Estimated by a model fitted to DFT

a film of KSmS2(10-14) (R-3m) on CuI(110) (F-43m) was studied in surrogate r2SCAN+rVV10, where its work of separation equals 0.58 J/m². a film of Ti5Al2C3(0001) (R-3m) on Cr(111) (Im-3m) was studied in surrogate r2SCAN+rVV10, where its work of separation equals 3.39 J/m². W(110) deposited on wolframite-structured MgWO4(−111) was studied in surrogate r2SCAN+rVV10 (remark: this method failed a lab check: a work of adhesion's change between two substrates), where its work of separation equals 1.86 J/m². Within surrogate r2SCAN+rVV10, a film of HfC(100) (Fm-3m) on Cu3Au(100) (Pm-3m) is found to have a work of separation of 2.7 J/m².